Rough figures, taken from calculations and perturbed at random

- GaN, vacancy–Al complex (Vac_Ga–Al_Ga): approximate HSE transition level above valence band (+1/0) 0.99 eV